# Surrogate-model predictions for known or invented materials (not simulated directly)

With ML-r²SCAN with HSE06 band edges, we obtain for Ti3Au on a 4H-SiC(000-1) substrate (remark: this method failed a lab check) a barrier height ΦBp of 2.19 eV.